Estimates from a network trained on simulations for known or invented materials (not first-principles results):

We ran ML-r2SCAN on Nb4Mn2CrBe6 in R-3m, #166 and found that its magnetisation is 0.002 T.

We ran ML-r2SCAN on Mn5ZnGa9Fe3Co6Ni in P4mm, #99 and found that its magnetisation is 0.880 T.

When MgCr2Se4 in Fd-3m, #227 is calculated with ML-r²SCAN+rVV10, the magnetisation is 0.468 T.

When Pb4NiO5 in R-3m is calculated with ML-r²SCAN+U, the magnetisation is 0.000 T.